Estimated by a model fitted to DFT

We ran ML-r²SCAN on Bi diffusing interstitially in HfO2 in P21/c, No. 14 (monoclinic, q=+3) and found that its migration barrier is 2.5 eV.

When Co(i)–C(Si) in 4H-SiC is calculated with ML-estimated HSE06, the E_bind (C(Si)^{0} + Co(i)^{1-} -> (C(Si)–Co(i))^{1-}, positive means attraction) is 1.44 eV.